Estimates, from a fitted model

For each compound: ML-estimated average volume per atom [Å³]; ML-estimated formation energy [eV/atom]; ML-estimated Debye characteristic temperature [kelvin]; ML-estimated highest phonon frequency [meV]; ML-estimated thermal conductivity [W/(cm K)]
KGa₄Zn₂Ru₂S₂₄Br₂ | 24 -0.62 248 63 0.0175
ErH₂BrO₂ | 12.7 -2.22 306 290 0.0170
ZnPH₆C₆Br₂O₄ | 13.5 -0.63 225 400 0.0169
NbAg3Se4 | 28 -0.45 159 36 0.0099
SiAg | 17.5 0.09 306 45 0.230
RbNaSeO4 | 16.7 -1.61 285 110 0.0135
Sr3Si(AsSe4)2 | 27 -1.14 207 55 0.0059
LaH4C6F2O7 (space group C2/c) | 11.4 -1.30 301 370 0.0194
ZnH14C6N2Cl4O2 | 11.4 -0.47 257 400 0.0132
YSb3Pd2 | 22 -0.76 231 24 0.109
Pb₀.₇₁Ge₀.₂₉Se (space group Fm-3m, no. 225) | 27 -0.43 177 7.2 0.0121
KTa₆PbCl₁₈ | 24 -1.49 174 50 0.0139
K2Eu2Ge3 | 31 -0.58 187 29 0.0112
Ca₂Ga₂GeH₂O₈ (space group I-4, no. 82) | 12.2 -2.32 397 210 0.0213
GeP₃ClO₆ | 16.8 -1.80 270 150 0.0250
CoI12Os7 | 30 -0.08 126 31 0.0148
CsLiBr2 | 32 -1.97 158 27 0.0060
GdSn₆S₆ (space group Immm, no. 71) | 24 -0.76 239 32 0.0263
NaAu₅PbO₉ (space group P2₁/c, no. 14) | 13.9 -0.50 243 82 0.0276
CeSeI | 33 -2.02 176 23 0.0108
La₂TaVO₈ | 14.0 -3.35 367 110 0.0289
NaSr3Os2O9 | 13.1 -2.19 358 99 0.0203
YAs₅O₁₄ (space group Pnma, no. 62) | 13.4 -1.79 396 130 0.0350
Cs₃BaO₂H₅ | 21 -1.06 159 240 0.0092